formula & space group & method & remark & result \\
\hline
SiO$_{2}$/La$_{2}$O$_{3}$-doped Nb$_{2}$O$_{5}$ glass (13.1 mol% SiO$_{2}$ and 7.5 mol% La$_{2}$O$_{3}$) & - & ML-r2SCAN+rVV10 & a learned potential made the glass & volumetric mass density 4.3 g/cm^3 \\
IrSn on an InGaP$_{2}$(001) substrate & - & ML-r2SCAN with HSE06 band edges & this method failed a lab check & Schottky barrier height for electrons 0.9 eV \\
Al$_{18}$Ga$_{5}$Cu$_{7}$Au$_{4}$ & P4/m & ML-r²SCAN & - & plasma energy ħω_p 5.0 eV \\
PtZn$_{2}$In & P6$_{3}$/mmc & ML-r²SCAN & - & heat of formation -0.4 eV/atom \\
Sc$_{2}$Ti$_{4}$BN$_{3}$ (1 0 0) surface & Pmm2 & ML-r²SCAN & - & surface formation energy 1.8 J m-2 \\
EuAsO4 & I41/a & ML-r2SCAN and HSE06 & - & optical dielectric constant 3.7 \\
SrCa(O2)2 & P4/mmm & ML-r2SCAN+rVV10 & - & hole mass 1.9 mₑ \\
ScZrCuRh & P4mm & ML-r²SCAN & - & estimated VBM–CBM gap 0.0 eV \\